Y3PtGa3 (C2/m, monoclinic) | ML-r2SCAN | plasma frequency: 2.56 eV
MgTa14O (Cmmm, orthorhombic) | ML-r2SCAN | plasma frequency: 4.40 eV
Sr2Pd12Ga7 (P-6) | ML-r2SCAN | plasma frequency: 3.09 eV
Ce4Rh12Si (Im-3m, cubic) | ML-r2SCAN | plasma frequency: 3.50 eV
Ti5Al2N (I4/mcm, tetragonal) | ML-r2SCAN | plasma frequency: 2.08 eV
VCo3Ge2 (Cmmm, orthorhombic) | ML-r2SCAN | plasma frequency: 2.68 eV
SrCu2AlSi (Imm2, orthorhombic) | ML-r2SCAN | plasma frequency: 4.98 eV
Y12TaGe3Pt4Rh8 (P4/mmm, tetragonal) | ML-r2SCAN | plasma frequency: 3.42 eV
Ca2AgN (F-43m, cubic) | ML-r2SCAN | plasma energy ħω_p (r2SCAN): 1.31 eV
SrCa5Y5Pt4 (P63/mcm, hexagonal) | ML-r2SCAN | plasma frequency: 1.92 eV
LaHg (Pm-3m, cubic) | ML-r2SCAN | plasma frequency: 4.68 eV
Ti4GeN3 (P63/mmc, hexagonal) | ML-r2SCAN | plasma frequency: 4.40 eV
MnPdZn2 (Fm-3m, cubic) | ML-r2SCAN | plasma frequency: 6.92 eV
Y3IrAgAuIn3 (R-3m, rhombohedral) | ML-r2SCAN | plasma frequency: 3.64 eV
Zr2TaC3 (Immm, orthorhombic) | ML-r2SCAN | plasma frequency: 5.66 eV
Ti2Au3 (I4/mmm, tetragonal) | ML-r2SCAN | plasma frequency: 2.81 eV